Surrogate-model predictions:

According to ML-HSE06, KSrF3 in Pm-3m has a birefringence of 0.000.
According to ML-r2SCAN+U and HSE06, Sr2NiWO6 in C2/m has a birefringence of 0.009.
According to ML-r2SCAN, of the electrons alone, at long wavelengths, Ba₂NbSbO₇ in Cm, monoclinic has a birefringence of 0.074.
According to ML-HSE06, Ga6Al4O15 in C2/m has a birefringence of 0.032.